Approximate values from a learned model for known or invented materials (not simulated directly):

We ran ML-r²SCAN+rVV10 on the bcc Nb(100)/hexagonal MoSe2(0001) interface (remark: this method failed a lab check) and found that its interface separation energy is 1.56 J/m^2.